Estimates for ideal, clean interfaces

ML-r2SCAN+rVV10 run on I4_1/a SrWO4 (112) on an I-42d SiO2 (100) substrate finished: work of separation = 1.77 J/m²
ML-r2SCAN+rVV10 run on I-42d CdSiAs2(101) on Pm-3m BaSnO3(110) finished: work of separation = 0.81 J/m²